Surrogate-model predictions

zinc-blende GaAs, substitutional Be on the Ga site paired with the Ca_Ga substitutional defect at nearest-neighbour distance
functional: ML-predicted HSE06
charge-conserving binding energy for Be_Ga(-1) + Ca_Ga(-1) + h⁺ → Be_Ga–Ca_Ga(-1): 0.1 eV

bixbyite Y2O3, Ge on Y's site next to interstitial N
functional: ML-predicted HSE06
binding energy of the 0 complex: 1.37 eV

zinc-blende SiGe, B on Si's site next to Hf on Ge's site, an ordered alloy
functional: surrogate HSE06
binding energy (positive if they attract) (B_Si(-1) + Hf_Ge(0) → B_Si–Hf_Ge(-1)): 0.27 eV

SnO2 (P42/mnm), Ba migration by the interstitial mechanism, rutile, charge +2
functional: surrogate r2SCAN
migration barrier: 1.43 eV

HfO2 (P21/c), migration of interstitial Si, monoclinic, charge +2
functional: ML-r2SCAN
kinetic barrier to long-range diffusion: 2.58 eV

bulk 2H-WSe2, nearest-neighbor pair of an extra, interstitial Ni atom and an extra, interstitial C atom
functional: surrogate HSE06
binding energy (positive if they attract) (C_i(+1) + Ni_i(+1) → C_i–Ni_i(+2)): 0.19 eV

alpha-quartz SiO2 (P3221), one Mg atom in place of a host Si atom as a nearest neighbour of the Cu_i defect
functional: ML-predicted HSE06
energy gain upon Mg_Si(-2) + Cu_i(+1) → Mg_Si–Cu_i(-1): 2.9 eV

Y3Al5O12 (Ia-3d), Ga migration by the interstitial mechanism, garnet, charge +3
functional: ML-HSE06
migration barrier: 0.78 eV

cubic BN, complex of C replacing a N atom and interstitial F
functional: ML-HSE06
remark: shallow levels aren't counted
+2/+1 level, VBM-referenced: 0.11 eV

wurtzite GaN (P63mc), extra Li atom between lattice sites adjacent to the W_Ga substitutional defect
functional: ML-predicted HSE06
charge-conserving binding energy for W_Ga(+3) + Li_i(+1) → W_Ga–Li_i(+4): -1.36 eV

SiC (F-43m), 0 state of the interstitial Hf atom, 3C
functional: ML-r2SCAN
migration barrier: 1.6 eV

silicon, Ag_Si-Na_i complex
functional: estimated HSE06
binding energy for E_F pinned at the valence band's top: 0.2 eV

zinc-blende CdTe (F-43m), Nb atom occupying a Cd site paired with a S atom occupying a Te site
functional: surrogate HSE06
defect-pair binding energy for Nb_Cd(+1) + S_Te(0) → Nb_Cd–S_Te(+1): 0.13 eV

alpha-quartz GeO2, P at a site normally held by O and substitutional Zr on the Ge site on neighbouring sites
functional: estimated HSE06
remark: shallow levels aren't counted
ε(+4/+3) referenced to the valence band edge: 0.7 eV

rhombohedral perovskite LaAlO3, complex of a single P atom replacing O and Be at a site normally held by La at nearest-neighbour separation
functional: ML-HSE06
binding energy (positive if they attract) (Be_La(-1) + P_O(+3) → Be_La–P_O(+2)): 2.85 eV

zinc-blende ZnTe, C_i-Cr_i complex
functional: ML-predicted HSE06
remark: shallow levels aren't counted
energy of the 0/-1 transition above the valence band top: 1.46 eV

orthorhombic Si2N2O, one Fe atom in an interstitial position and the Mg_Si substitutional defect side by side
functional: ML-predicted HSE06
reaction energy gain for Mg_Si(-2) + Fe_i(+1) → Mg_Si–Fe_i(-1): 2.31 eV

alpha-Al2O3 (R-3c), interstitial Fe and one Cr atom in an interstitial position on neighbouring sites
functional: ML-predicted HSE06
remark: shallow levels aren't counted
E_C − ε(+4/+3): 5.57 eV

Hf0.5Zr0.5O2 in hafnia's polar orthorhombic form, with Hf and Zr in alternate (001) planes, single Al atom replacing Hf directly beside Re occupying one Hf site
functional: surrogate HSE06
remark: shallow levels aren't counted
position of the -3/-4 level above the VBM: 5.18 eV

C (Fd-3m), vacancy-mediated Cr diffusion, diamond-cubic, on C's site, paired with a vacancy of C, charge -2
functional: ML-r2SCAN
migration barrier: 7.5 eV

cuprite Cu2O, interstitial Co next to the Al-on-Cu substitution
functional: estimated HSE06
complex binding energy for total charge 0: 0.38 eV

cubic InP (F-43m), complex of As on the In site and Ge replacing an In atom
functional: estimated HSE06
remark: shallow levels aren't counted
ε(+2/+1) above the valence band maximum: 0.56 eV

rock-salt MgO, Sr_Mg-N_i pair
functional: ML-estimated HSE06
binding energy (positive if they attract) (Sr_Mg(0) + N_i(+3) → Sr_Mg–N_i(+3)): 0.33 eV

bixbyite In2O3 (Ia-3), Mn interstitial beside substitutional Sc on the In sublattice
functional: estimated HSE06
remark: shallow levels aren't counted
(+4/+3) level measured from the valence band maximum: 0.61 eV